{"compound": "monolayer InSe on PdBi2", "method": "ML-r²SCAN+rVV10 with HSE06 band edges", "remark": "this method failed a lab check", "electron barrier [eV]": 0.08}
{"compound": "monolayer MoSi2N4 on NiSi2(110)", "method": "ML-r²SCAN+rVV10", "unrelaxed work of separation [J/m²]": 0.34}
{"compound": "BaS3", "space_group": "P-421m", "system": "I on S's site", "method": "ML-HSE06 hybrid DFT", "remark": "further charges may be stable", "transition level above valence band (+1/0) [eV]": 0.93}
{"compound": "(11-20) TiCu2Sb6As5P3 surface", "space_group": "P-3m1", "method": "ML-r2SCAN meta-GGA", "surface energy [J/m²]": 0.51}
{"compound": "ScVO2(SO3)2", "space_group": "P21/c", "method": "ML-r2SCAN meta-GGA", "remark": "without LO-TO splitting", "highest zone-center phonon [cm⁻¹]": 1180}
{"compound": "Rb2TiO3", "space_group": "Cmcm", "method": "ML-r²SCAN+rVV10", "bulk modulus [GPa]": 57}
{"compound": "NaBa3TaO6", "space_group": "R-3c", "method": "ML-r2SCAN meta-GGA", "electronic permittivity by r2SCAN": 3.85}
{"compound": "PbHf0.75Ti0.25O3/AgTaO3 heterojunction grown on SrZr0.5Hf0.5O3(001)", "method": "an ML model of a dielectric-dependent hybrid with spin–orbit coupling", "remark": "this method failed a lab check", "hole barrier from the first layer into the second [eV]": 0.24}
{"compound": "EuIr2Ge2", "space_group": "I4/mmm", "method": "ML-r2SCAN meta-GGA", "predicted band gap [eV]": 0.00}
{"compound": "K4Tl2Os2RhO12", "space_group": "Pc", "system": "(110) surface", "method": "ML-r2SCAN meta-GGA", "ionization energy [eV]": 4.12}
{"compound": "V2WO8", "space_group": "Cm", "system": "S on O's site", "method": "ML-HSE06 hybrid DFT", "remark": "further charges may be stable", "transition level above valence band (+1/0) [eV]": 2.02}
{"compound": "(120) YScN2 surface", "space_group": "Pna21", "system": "from the bulk band edges", "method": "ML-r2SCAN meta-GGA", "ionization energy [eV]": 3.28}
{"compound": "IrAsTe", "space_group": "P213", "method": "ML-r2SCAN meta-GGA", "formation energy [eV per atom]": -0.52}
{"compound": "β-Al1.25In0.25Ga0.5O3/β-(Al0.625Ga0.375)2O3 heterojunction grown on β-Al0.5Ga1.5O3(001)", "method": "an ML model of a dielectric-dependent hybrid with spin–orbit coupling", "remark": "this method failed a lab check", "electron barrier from the first layer into the second [eV]": 0.47}
{"compound": "Cs3Tl3CdO4", "space_group": "P1", "method": "ML-r2SCAN meta-GGA", "remark": "without LO-TO splitting", "highest zone-center phonon [cm⁻¹]": 497}
{"compound": "(104) HfCuAl5 surface", "space_group": "P4/mmm", "method": "ML-r2SCAN meta-GGA", "surface energy [J/m²]": 1.11}
{"compound": "Cr3Ga in contact with Si(111)", "method": "ML-r2SCAN meta-GGA", "interface energy [J/m²]": 0.95}
{"compound": "RbErS2(0001) on ScAl3C3(0001)", "method": "ML-r²SCAN+rVV10", "remark": "this method failed a lab check", "work of separation [J/m²]": 0.93}
{"compound": "YNb3Se6", "space_group": "P6322", "method": "ML-r²SCAN+rVV10", "shear modulus [GPa]": 51}
{"compound": "Ca4MgCu3Ge12", "space_group": "P4/nmm", "method": "ML-r2SCAN meta-GGA", "formation energy [eV per atom]": -0.27}
{"compound": "Fm-3m YSe(100) on P213 ZrOS(100)", "method": "ML-r²SCAN+rVV10", "remark": "this method failed a lab check", "work of separation [J/m²]": 1.65}
{"compound": "I4/mmm Ca4Sb2O(001) on I-42d CuPN2(101)", "method": "ML-r²SCAN+rVV10 with HSE06 band edges", "valence offset (film less substrate) [eV]": 1.48}
{"compound": "TaN(100)–1L MoSe2 interface", "method": "ML-r²SCAN+rVV10 with HSE06 band edges", "remark": "this method failed a lab check", "electron barrier [eV]": 0.46}
{"compound": "Ta10Cd2Cu3O30", "space_group": "Pbcn", "system": "at 300 K", "method": "ML-r2SCAN meta-GGA", "isotopically pure lattice thermal conductivity [W/(m K)]": 3.03}
{"compound": "KCl(100) deposited on Y2Ge2O7(100)", "method": "ML-r²SCAN+rVV10 with HSE06 band edges", "valence offset (film less substrate) [eV]": 0.69}
{"compound": "P-62m Pd2Si(0001) on Pm-3m Ni3Ge(111)", "method": "ML-r²SCAN+rVV10", "remark": "this method failed a lab check", "work of separation [J/m²]": 3.34}
{"compound": "CuY2S4", "space_group": "Fd-3m", "method": "ML-r2SCAN meta-GGA", "bulk modulus [GPa]": 72}
{"compound": "(0001) VAgO3 surface", "space_group": "R-3", "system": "from the bulk band edges", "method": "ML-r²SCAN+U", "ionization energy [eV]": 5.23}
{"compound": "a-Si0.72La0.15Mg0.13O1.013N0.522", "method": "ML-r2SCAN meta-GGA", "remark": "a learned potential made the glass", "predicted gap with tail states [eV]": 3.34}
{"compound": "Pt2SiRh5N2", "space_group": "P4/mbm", "method": "ML-r2SCAN meta-GGA", "plasma frequency [eV]": 3.68}
{"compound": "ZrAl3(101) on KCl(100)", "method": "ML-r²SCAN+rVV10", "remark": "this method failed a lab check", "work of separation [J/m²]": 0.35}
{"compound": "HfZn2 on β-Ga2O3(001)", "method": "ML-r2SCAN meta-GGA", "interface energy [J/m²]": -1.57}